Estimates, from a fitted model

SB4 (Pnma)    ML-estimated shear modulus G    188 GPa
Ge2Se7Tb2    ML-estimated shear modulus G    19.8 GPa